# Machine-learning estimates for materials that may not exist (not calculations)

- RbKCd2As2 [P-3m1], at 300 K: ML-r2SCAN+rVV10 C_V per unit volume 1.34 MJ/(m³ K)
- YAgTe2 [P-421m], neutral missing Te atom: ML-r2SCAN+rVV10 change in total supercell magnetisation on introducing a vacancy 0.001 μB
- WPdPb [Cmcm]: ML-r2SCAN min. plasma freq. 2.66 eV
- CaThP2WO11 [Pnma]: ML-r2SCAN and HSE06 ionic dielectric constant 7.8